Estimates for ideal, clean interfaces

ML-predicted r2SCAN+rVV10 predicts that P63/mcm Zr5Ge3(10-10) on P21/m ZrTe3(001) has a work of separation W_sep of 2.03 J/m².
ML-predicted r2SCAN+rVV10 predicts that BeTe(110) [F-43m] grown on OsP2(101) [Pnnm] has a work of separation W_sep of 1.08 J/m².
ML-predicted r2SCAN+rVV10 predicts that Ru7B3(10-10) [P63mc] grown on AlTi4N3(0001) [P63/mmc] has a work of separation W_sep of 5.83 J/m².
ML-predicted r2SCAN+rVV10 predicts that SrAg5(10-10) [P6/mmm] grown on GeO2(100) [P42/mnm] (remark: this method failed a lab check: work of separation) has a work of separation W_sep of 1.37 J/m².
ML-predicted r2SCAN+rVV10 predicts that Ge2As2Te5(0001) [P-3m1] grown on BaSe3(100) [P-421m] has a work of separation W_sep of 0.37 J/m².
ML-predicted r2SCAN+rVV10 predicts that CoSn(20-21) [P6/mmm] grown on Pd7Se2(100) [P21/c] has a work of separation W_sep of 2.69 J/m².
ML-predicted r2SCAN+rVV10 gives P6/mmm YGa2(0001) on P21/m V2O5(001) (remark: this method failed a lab check: work of separation) a work of separation W_sep of 4.68 J/m².
ML-predicted r2SCAN+rVV10 predicts that Pt(111) [Fm-3m] grown on Pd(110) [Fm-3m] has a work of separation W_sep of 3.41 J/m².
ML-predicted r2SCAN+rVV10 predicts that Hf(0001) [P63/mmc] grown on TaP(001) [I41md] has a work of separation W_sep of 4.76 J/m².
ML-predicted r2SCAN+rVV10 gives NdSe2(100) [P21/c] grown on PdSe2(001) [Pbca] a work of separation W_sep of 0.62 J/m².
ML-predicted r2SCAN+rVV10 gives ZnTe(110) [F-43m] grown on RbLaS2(10-14) [R-3m] a work of separation W_sep of 0.43 J/m².
ML-predicted r2SCAN+rVV10 gives Ir2P(100) [Fm-3m] grown on RuAl(110) [Pm-3m] a work of separation W_sep of 5.04 J/m².
ML-predicted r2SCAN+rVV10 predicts that AgGaSe2(101) [I-42d] grown on Ba2PdF6(100) [Cmce] has a work of separation W_sep of 0.66 J/m².
ML-predicted r2SCAN+rVV10 predicts that SiSe2(110) [Ibam] grown on BaB2Se6(001) [Cmce] has a work of separation W_sep of 0.17 J/m².
ML-predicted r2SCAN+rVV10 predicts that Ni2Si(100) with a Sr(111) overlayer (remark: this method has passed no lab check, and failed one on pairs that react) has a work of separation W_sep of 2.5 J/m².
ML-predicted r2SCAN+rVV10 predicts that P2/c ScNbO4(11-1) on P2/c GdTaO4(11-1) has a work of separation W_sep of 2.16 J/m².
ML-predicted r2SCAN+rVV10 predicts that Sc2Te3(001) [Fddd] grown on CdSnAs2(110) [I-42d] has a work of separation W_sep of 0.94 J/m².
ML-predicted r2SCAN+rVV10 gives LaNi2(111) [Fd-3m] grown on Hf3AlN(021) [Cmcm] a work of separation W_sep of 2.68 J/m².
ML-predicted r2SCAN+rVV10 gives TiAl(101) [P4/mmm] grown on Nb3Pt(110) [Pm-3n] a work of separation W_sep of 4.33 J/m².
ML-predicted r2SCAN+rVV10 predicts that TaTe4(110) [P4/mcc] grown on PbTi3O7(100) [P21/m] (remark: this method failed a lab check: work of separation) has a work of separation W_sep of 0.3 J/m².
ML-predicted r2SCAN+rVV10 gives LaPd3(110) [Pm-3m] grown on Co2Si(100) [Pnma] a work of separation W_sep of 3.64 J/m².
ML-predicted r2SCAN+rVV10 gives Ccce AuSn4(110) on Fm-3m TaN(100) a work of separation W_sep of 1.09 J/m².
ML-predicted r2SCAN+rVV10 gives SrBiO3(010) [P21/c] grown on Rh2S3(001) [Pbcn] a work of separation W_sep of 1.56 J/m².
ML-predicted r2SCAN+rVV10 predicts that Pm-3m UO3(100) on Fm-3m MgS(100) has a work of separation W_sep of 0.55 J/m².
ML-predicted r2SCAN+rVV10 gives Pt2Si3(0001) [P63/mmc] grown on PtSi(011) [Pnma] a work of separation W_sep of 2.44 J/m².
ML-predicted r2SCAN+rVV10 gives Au(111) [Fm-3m] grown on Ni(110) [Fm-3m] a work of separation W_sep of 3.25 J/m².
ML-predicted r2SCAN+rVV10 gives PtIn2(110) [Fm-3m] grown on As(0001) [R-3m] a work of separation W_sep of 0.82 J/m².
ML-predicted r2SCAN+rVV10 predicts that MoC(11-20) [P-6m2] grown on RbLaSe2(0001) [R-3m] (remark: this method failed a lab check: work of separation) has a work of separation W_sep of 0.3 J/m².
ML-predicted r2SCAN+rVV10 predicts that KMgF3(110) with a Ga(010) overlayer (remark: this method failed a lab check: a work of adhesion's change between two substrates) has a work of separation W_sep of 0.34 J/m².
ML-predicted r2SCAN+rVV10 gives Sn(101) [I41/amd] grown on In(001) [I4/mmm] a work of separation W_sep of 0.97 J/m².
ML-predicted r2SCAN+rVV10 gives P-4m2 AlInP2(112) [zincblende (110)] on Fd-3m ZnAl2O4(110) a work of separation W_sep of 1.51 J/m².
ML-predicted r2SCAN+rVV10 gives NbGa3(112) [I4/mmm] grown on NiSb2(010) [Pnnm] a work of separation W_sep of 1.59 J/m².